Estimated by a model fitted to DFT

surrogate r²SCAN+rVV10 gives ScAlN₂ (100) [wurtzite (11-20)]/BaZnF₄ (110) a work of separation per unit area of 1.45 J m-2.

surrogate r²SCAN+rVV10 gives NiSb (101̄1)/KSmS₂ (101̄4) (remark: this method failed a lab check: work of separation) a work of separation per unit area of 1.01 J m-2.

surrogate r²SCAN+rVV10 gives Cmcm CaAg(010) on Pnma Sb2Se3(100) (remark: this method failed a lab check: work of separation) a work of separation per unit area of 1.49 J m-2.

surrogate r²SCAN+rVV10 predicts that Mg₂Sn (110)/ThSe₂ (100) has a work of separation per unit area of 0.7 J m-2.

surrogate r²SCAN+rVV10 predicts that cubic CdS (110)/Cu₂CdGeTe₄ (110) has a work of separation per unit area of 0.69 J m-2.

surrogate r²SCAN+rVV10 predicts that Li (100)/WSi₂ (001) has a work of separation per unit area of 2.21 J m-2.

surrogate r²SCAN+rVV10 gives K2NiF4-structured Sr₂TiO₄ (001) with a Rh (001) overlayer (remark: this method failed a lab check: a work of adhesion's change between two substrates) an interface separation energy of 1.26 J m-2.

surrogate r²SCAN+rVV10 predicts that 1T'-MoTe₂ (001)/BaAg₂ (121) has a work of separation per unit area of 0.97 J m-2.

surrogate r²SCAN+rVV10 predicts that Ti₂GaC (0001)/Hf₂N₂S (0001) (remark: this method failed a lab check: work of separation) has a work of separation per unit area of 3.51 J m-2.

surrogate r²SCAN+rVV10 predicts that Nb₃Sn (100)/Au (111) has a work of separation per unit area of 3.15 J m-2.

surrogate r²SCAN+rVV10 predicts that Co₂Si (100)/Ag₂O₃ (010) (remark: this method failed a lab check: work of separation) has a work of separation per unit area of 5.55 J m-2.

surrogate r²SCAN+rVV10 gives TiTc (110)/Te₂SO₇ (010) (remark: this method failed a lab check: work of separation) a work of separation per unit area of 0.84 J m-2.

surrogate r²SCAN+rVV10 gives YPt₃ (100)/TaC (100) a work of separation per unit area of 3.2 J m-2.

surrogate r²SCAN+rVV10 gives SiTe₂ (101̄0)/AgCd₂GaS₄ (100) (remark: this method failed a lab check: work of separation) a work of separation per unit area of 0.31 J m-2.

surrogate r²SCAN+rVV10 predicts that I4/m Zr5Te4(110) on Fm-3m GdSb(100) has a work of separation per unit area of 1.14 J m-2.

surrogate r²SCAN+rVV10 predicts that Hf₃AlN (001)/Cr₃Si (110) has a work of separation per unit area of 4.55 J m-2.

surrogate r²SCAN+rVV10 gives TaSi₂ (101̄1)/Ge (111) (remark: this method failed a lab check: work of separation) a work of separation per unit area of 2.2 J m-2.

surrogate r²SCAN+rVV10 predicts that LaCd (100)/Nb₅Ge₃ (110) has a work of separation per unit area of 2.67 J m-2.

surrogate r²SCAN+rVV10 gives Bi₂Ir₂O₇ (100)/Ti₅Te₄ (110) a work of separation per unit area of 1.58 J m-2.

surrogate r²SCAN+rVV10 gives IrSi (011)/CaAgP (101̄0) (remark: this method failed a lab check: work of separation) a work of separation per unit area of 2.12 J m-2.

surrogate r²SCAN+rVV10 predicts that NiCl₂ (0001)/K₃Sb (0001) has a work of separation per unit area of 0.33 J m-2.

surrogate r²SCAN+rVV10 gives Zr (0001)/NiB (111) a work of separation per unit area of 4.35 J m-2.

surrogate r²SCAN+rVV10 gives P4/nmm Ba2OTe(001) on R-3 MnTiO3(10-14) a work of separation per unit area of 0.57 J m-2.

surrogate r²SCAN+rVV10 predicts that Pt (110)/PtF₄ (110) (remark: this method failed a lab check: work of separation) has a work of separation per unit area of 1.48 J m-2.